Output of a DFT surrogate for materials that may not exist (not calculations).

Crystal & Space group & System & Method & Ionization potential [eV] \\
\hline
MoOF$_{2}$ & No. 14 & (11$\bar{1}$) slab, from the bulk band edges & ML-HSE06 & 6.68 \\
CsNa$_{3}$AlF$_{8}$ & No. 2 & (010) slab, from the bulk band edges & ML-r2SCAN & 7.30 \\
Ba$_{2}$Ca$_{2}$Zn$_{4}$In$_{2}$O$_{11}$ & No. 63 & (001) slab, from the bulk band edges & ML-HSE06 & 5.48 \\
ScGaSn$_{2}$Sb$_{2}$O$_{12}$ & No. 2 & (100) slab, from the bulk band edges & ML-HSE06 & 9.04 \\
HgGa$_{2}$O$_{4}$ & No. 12 & (221) slab, from the bulk band edges & ML-r2SCAN & 7.02 \\
ScSbO$_{4}$ & No. 15 & (33$\bar{1}$) slab, from the bulk band edges & ML-HSE06 & 8.57 \\
La$_{2}$O$_{3}$ (lanthana) & No. 206 & (111) slab, from the bulk band edges & ML-HSE06 & 5.90 \\
CaLaCd$_{3}$Ga$_{2}$SbO$_{11}$ & No. 2 & (10$\bar{2}$) slab, from the bulk band edges & ML-HSE06 & 7.02 \\
AuRh(SO4)2 & C2/m & (001) surface, from the bulk band edges & ML-r2SCAN & 5.94 \\
Ba$_{2}$LaFe$_{3}$O$_{8}$ & No. 123 & (001) slab, from the bulk band edges & ML-HSE06 & 3.97 \\
K3BiP2S8 & Cm & (31-1) surface, from the bulk band edges & ML-r2SCAN+rVV10 & 5.42 \\
NaAgO & No. 139 & (101) slab, from the bulk band edges & ML-HSE06 & 4.23 \\